crystalline OsRu on amorphous Al2O3
functional: ML-DFT-r2SCAN
remark: a learned potential made the glass
ideal work of separation with unrelaxed surfaces: 1.39 J/m2

a-ZrO2–Nb3Cu interface
functional: ML-DFT-r2SCAN
remark: a learned potential made the glass
ideal work of separation with unrelaxed surfaces: 2.86 J/m2